Predictions of a model fitted to DFT for known or invented materials (not first-principles results)

With ML-r²SCAN, we obtain for cubic PtLa<sub>3</sub>N (Pm-3m) a transverse sound velocity of 1.9 km s⁻¹.

Calculations on LaNi4Sn12 (Im-3) with ML-r²SCAN yield an ε<sub>2</sub> at 1 eV excluding the intraband (Drude) term of 53.